interface of GaAs with Al0.9375In0.0625P (substrate: AlSb(110))
functional: ML-HSE06+SOC
remark: this method failed a lab check
valence band lineup (GaAs measured from In0.0625Al0.9375P): 0.7 eV

In0.6875Al0.3125P/In0.3125Al0.5625Ga0.125As0.3125P0.6875 on GaAs(001)
functional: ML-HSE06+SOC
remark: this method failed a lab check
valence band lineup (In0.6875Al0.3125P measured from In0.3125Al0.5625Ga0.125As0.3125P0.6875): 0.0 eV

interface of Zn0.8125Mg0.1875O with In0.125Al0.375Ga0.5N (substrate: ZnO(0001))
functional: ML-HSE06+SOC
remark: this method failed a lab check
valence band lineup (Mg0.1875Zn0.8125O measured from In0.125Al0.375Ga0.5N): 0.0 eV

interface of Ga0.1875Al0.8125As with Ga0.875Al0.125As (substrate: In0.625Al0.375P(001))
functional: ML-HSE06+SOC
remark: this method failed a lab check
valence band lineup (Al0.8125Ga0.1875As measured from Al0.125Ga0.875As): -0.4 eV

interface of GaSb0.5As0.5 with In0.6875Al0.1875Ga0.125As (substrate: InP(001))
functional: ML-HSE06+SOC
remark: this method failed a lab check
valence band lineup (GaAs0.5Sb0.5 measured from In0.6875Al0.1875Ga0.125As): 0.4 eV

interface of Al0.25In0.75Sb with Al0.3125Ga0.6875As (substrate: AlAs0.25Sb0.75(001))
functional: ML-HSE06+SOC
remark: this method failed a lab check
valence band lineup (In0.75Al0.25Sb measured from Ga0.6875Al0.3125As): 0.7 eV

interface of ZnTe with Cd0.6875Mg0.3125S0.1875Se0.8125 (substrate: GaAs(110))
functional: ML-HSE06+SOC
remark: this method failed a lab check
valence band lineup (ZnTe measured from Cd0.6875Mg0.3125S0.1875Se0.8125): 1.3 eV

interface of Al0.625Ga0.375As0.875P0.125 with In0.0625Al0.1875Ga0.75As0.625P0.375 (substrate: GaAs(001))
functional: ML-HSE06+SOC
remark: this method failed a lab check
valence band lineup (Al0.625Ga0.375As0.875P0.125 measured from In0.0625Al0.1875Ga0.75As0.625P0.375): -0.2 eV

interface of Ge0.40625Si0.59375 with Ge0.21875Si0.78125 (substrate: Ge(001))
functional: ML-HSE06+SOC
remark: this method failed a lab check
valence band lineup (Si0.59375Ge0.40625 measured from Si0.78125Ge0.21875): 0.1 eV

interface of GaP with Ga0.6875In0.3125P (substrate: Ge(110))
functional: ML-HSE06+SOC
remark: this method failed a lab check
valence band lineup (GaP measured from In0.3125Ga0.6875P): 0.1 eV

interface of InP0.875As0.125 with In0.6875Al0.3125As0.625P0.375 (substrate: InP(001))
functional: ML-HSE06+SOC
remark: this method failed a lab check
valence band lineup (InAs0.125P0.875 measured from In0.6875Al0.3125As0.625P0.375): -0.1 eV

interface of InAs with Al0.4375In0.5625P (substrate: InP(110))
functional: ML-HSE06+SOC
remark: this method failed a lab check
valence band lineup (InAs measured from In0.5625Al0.4375P): 0.7 eV